# Surrogate-model predictions for materials that may not exist

At the ML-r²SCAN level, BaVAsO6 (Iba2) shows a compression modulus of 99 GPa.

At the ML-r2SCAN+rVV10 level, PdSe$_{2}$ (palladium diselenide) (P$\bar{3}$) shows a compression modulus of 58 GPa.

At the ML-r²SCAN level, Y$_{7}$TiN$_{6}$ (Cm) shows a compression modulus of 132 GPa.

At the ML-r²SCAN level, MnNi$_{12}$Ge$_{3}$ (P4/mmm) shows a compression modulus of 206 GPa.

According to ML-r²SCAN, Na$_{3}$BaMnSb$_{3}$ (P$\bar{3}$1m) has a compression modulus of 27.0 GPa.

At the ML-r²SCAN level, Ta$_{2}$PdS$_{5}$ (C2/m) shows a compression modulus of 46.1 GPa.

At the ML-r2SCAN+rVV10 level, Rb4Zn2Sn2Te8S (C2) shows a compression modulus of 16.9 GPa.

According to ML-r²SCAN, Y$_{8}$BSe$_{3}$S$_{4}$ (R$\bar{3}$m) has a compression modulus of 86 GPa.